# Values estimated by a neural network

* niobium gallium carbide [No. 194]: ML-r²SCAN electrical resistivity at 300 K 22 μΩ·cm
* ZrNiAl-type LaPtSn: ML-r²SCAN electrical resistivity at 300 K 44 μΩ·cm
* Au$_2$CdZn [No. 225]: ML-PBEsol with spin–orbit coupling electrical resistivity at 300 K 9 μΩ·cm
* DyMgGa [No. 139]: ML-r²SCAN electrical resistivity at 300 K 34 μΩ·cm
* GaZr$_4$N$_3$ [No. 194]: ML-r²SCAN electrical resistivity at 300 K 54 μΩ·cm
* V$_{10}$Ge$_7$ [No. 162]: ML-r²SCAN electrical resistivity at 300 K 139 μΩ·cm
* Zr$_5$AlCu$_6$Si$_4$ [No. 6]: ML-PBEsol with spin–orbit coupling electrical resistivity at 300 K 56 μΩ·cm
* PB$_2$ [No. 191]: ML-PBEsol electrical resistivity at 300 K 5 μΩ·cm
* CsLa$_3$Ni$_8$Ge$_8$ [No. 123]: ML-r²SCAN electrical resistivity at 300 K 55 μΩ·cm
* Dy$_2$Cd$_2$SnGe [No. 1]: ML-r²SCAN electrical resistivity at 300 K 50 μΩ·cm
* Ce$_4$Ni$_{14}$SnS [No. 164]: ML-r²SCAN electrical resistivity at 300 K 89 μΩ·cm
* Sc$_{20}$Tl$_3$Cu$_6$Ge$_7$Ru$_{12}$ [No. 38]: ML-r²SCAN electrical resistivity at 300 K 62 μΩ·cm
* YMo2Al4B [I4/mmm]: ML-r²SCAN electrical resistivity at 300 K 42 μΩ·cm
* Cu$_3$Co [No. 225]: ML-PBEsol electrical resistivity at 300 K 3.9 μΩ·cm
* Ta$_{15}$Pt$_4$S$_2$ [No. 139]: ML-r²SCAN electrical resistivity at 300 K 85 μΩ·cm
* PdFe$_2$Ti$_2$Ge$_2$ [No. 71]: ML-r²SCAN electrical resistivity at 300 K 86 μΩ·cm
* In4Pd4Dy [P63/mmc]: ML-r²SCAN electrical resistivity at 300 K 15 μΩ·cm
* TiGdN2 [R-3m]: ML-PBEsol electrical resistivity at 300 K 27 μΩ·cm
* Er3Fe8Si5 [Pm-3m]: ML-PBEsol electrical resistivity at 300 K 105 μΩ·cm
* Tb$_5$BiTe$_5$ [No. 12]: ML-r²SCAN electrical resistivity at 300 K 35 μΩ·cm
* K2Sc6Te9 [P-62m]: ML-PBEsol electrical resistivity at 300 K 69 μΩ·cm
* ZnAlB$_6$ [No. 64]: ML-PBEsol electrical resistivity at 300 K 20 μΩ·cm
* NdCuAu$_3$ [No. 107]: ML-r²SCAN electrical resistivity at 300 K 20 μΩ·cm
* Ba$_7$Al$_6$Ga$_3$Pt$_6$Au$_2$ [No. 12]: ML-r²SCAN electrical resistivity at 300 K 66 μΩ·cm
* GaPd3Tb [P4mm]: ML-r²SCAN electrical resistivity at 300 K 12 μΩ·cm
* Zr$_3$AgZn$_2$ [No. 123]: ML-r²SCAN electrical resistivity at 300 K 58 μΩ·cm
* IrGe [P63/mmc]: ML-r²SCAN electrical resistivity at 300 K 16 μΩ·cm
* CoPt [No. 123]: ML-PBEsol electrical resistivity at 300 K 4.0 μΩ·cm
* Pb$_2$TiO$_5$ [No. 71]: ML-PBEsol electrical resistivity at 300 K 48 μΩ·cm
* VCrAu$_2$ [No. 187]: ML-r²SCAN electrical resistivity at 300 K 35 μΩ·cm
* TaPt$_2$B [No. 164]: ML-PBEsol electrical resistivity at 300 K 30 μΩ·cm
* PdCo2Nd [Pmma]: ML-PBEsol electrical resistivity at 300 K 33 μΩ·cm